ML-HSE06 predicts that ZnBe3SeS3Cl4F12 (P-1) has an estimated band gap E_g of 3.31 eV.

ML-HSE06 predicts that a Se monovacancy in BeLi2GeSe4 (I-4) (remark: further charges may be stable) has an acceptor level (0/-) above E_v of 2.51 eV.

ML-r2SCAN gives LiIO2F2 (P21/c) an ε(0) of 7.7.

ML-r2SCAN predicts that the RuO2/AlN (0001) interface has an interface energy per unit area of -3.66 J/m2.